Surrogate-model predictions

compound	space group	system	theory	remark	result
3C-silicon carbide	-	interstitial O diffusion, q = -2	ML-r2SCAN meta-GGA	-	migration barrier 2.78 eV
zinc-blende SiGe	F-43m	Ga on Ge's site next to Se on Si's site, an ordered alloy	ML-predicted HSE06 hybrid DFT	-	binding energy (positive if they attract) (Fermi level at the conduction band's bottom) 0.47 eV
alpha-quartz SiO2	P3221	Zn on Si's site next to interstitial Cu	surrogate HSE06 hybrid DFT	-	binding energy (positive if they attract) (between neutral defects) 7.43 eV
wurtzite gallium nitride	P6_3mc	defect pair of W substituting for Ga and a vanadium interstitial defect	surrogate HSE06 hybrid DFT	-	binding energy (positive if they attract) (W_Ga(+1) + vanadium_i(+2) → W_Ga–vanadium_i(+3)) -0.44 eV
InGaZnO4	P2/m	K on In's site next to Na on Zn's site, an ordered alloy	ML-estimated HSE06 hybrid DFT	-	binding energy (positive if they attract) (K_In(+1) + Na_Zn(0) → K_In–Na_Zn(+1)) 0.66 eV
cubic Sc2O3	Ia-3	vacancy of Sc next to interstitial Fe	ML-estimated HSE06 hybrid DFT	-	binding energy (positive if they attract) (Fermi level at mid-gap) 3.19 eV
zinc-blende boron arsenide	-	interstitial vanadium diffusion, q = -1	ML-r2SCAN meta-GGA	-	migration barrier 2.31 eV
bixbyite indium(III) oxide	-	vacancy-Cl pair (V_O–Cl_i)	surrogate HSE06 hybrid DFT	shallow levels aren't counted	transition level above valence band (+3/+2) 2.02 eV
monoclinic hafnia	P2_1/c	Nb-Nb pair (Nb_Hf–Nb_Hf)	estimated HSE06 hybrid DFT	shallow levels aren't counted	transition level above valence band (-1/-2) 4.8 eV
beta-gallium(III) oxide	C2/m	Nb-H pair (Nb_Ga–H_i)	ML-HSE06 hybrid DFT	-	binding energy (positive if they attract) (Nb_Ga(+1) + H_i(+1) → Nb_Ga–H_i(+2)) -0.36 eV
C (carbon)	Fd-3m	Co-K pair (Co_i–K_i)	ML-estimated HSE06 hybrid DFT	shallow levels aren't counted	transition level above valence band (+2/+1) 2.62 eV
h-boron nitride	P6_3/mmc	Hf-vacancy pair (Hf_B–V_N)	ML-predicted HSE06 hybrid DFT	shallow levels aren't counted	transition level above valence band (0/-1) 4.51 eV
c-silicon	-	Ag-F pair (Ag_Si–F_i)	ML-estimated HSE06 hybrid DFT	-	binding energy (positive if they attract) (Fermi level at the conduction band's bottom) 0.71 eV
corundum (aluminum oxide)	-	Zr-N pair (Zr_Al–N_i)	ML-HSE06 hybrid DFT	-	binding energy (positive if they attract) (Zr_Al(0) + N_i(-1) → Zr_Al–N_i(-1)) 0.96 eV
diamond-cubic Ge	Fd-3m	Ga on Ge's site next to Zn on Ge's site	surrogate HSE06 hybrid DFT	shallow levels aren't counted	transition level above valence band (-2/-3) 0.5 eV
rutile SnO2	P42/mnm	In on Sn's site next to Re on Sn's site	surrogate HSE06 hybrid DFT	shallow levels aren't counted	transition level above valence band (+1/0) 2.74 eV
ordered Hf0.5Zr0.5O2	Pc	In-vacancy pair (In_Zr–V_O), alloy with ordered site occupancy	ML-HSE06 hybrid DFT	-	binding energy (positive if they attract) (In_Zr(-1) + v_O(+2) → In_Zr–v_O(+1)) 0.87 eV
baddeleyite (zirconium dioxide)	-	In-Cu pair (In_Zr–Cu_i)	surrogate HSE06 hybrid DFT	shallow levels aren't counted	transition level below conduction band (0/-2) 0.44 eV
zinc-blende gallium arsenide	F-43m	As-vacancy pair (As_Ga–V_As)	ML-predicted HSE06 hybrid DFT	-	binding energy (positive if they attract) (As_Ga(+1) + v_As(-1) → As_Ga–v_As(0)) 1.47 eV
wurtzite aluminum nitride	-	C-Cl pair (C_N–Cl_i)	ML-estimated HSE06 hybrid DFT	shallow levels aren't counted	transition level above valence band (+2/+1) 0.31 eV
tetragonal tin monoxide	-	interstitial Hf diffusion, q = +4	ML-r2SCAN meta-GGA	-	migration barrier 1.35 eV
cuprite Cu2O	-	B on Cu's site next to Zr on Cu's site	ML-predicted HSE06 hybrid DFT	-	binding energy (positive if they attract) (B_Cu(0) + Zr_Cu(+1) → B_Cu–Zr_Cu(+1)) 0.42 eV
rhombohedral LAO	R-3c	Al-Y pair (Al_La–Y_La)	surrogate HSE06 hybrid DFT	-	binding energy (positive if they attract) (Al_La(+1) + Y_La(0) → Al_La–Y_La(+1)) 0.02 eV
ZrSiO4	I41/amd	W on Si's site next to Zn on Si's site	surrogate HSE06 hybrid DFT	shallow levels aren't counted	transition level above valence band (-2/-3) 6.36 eV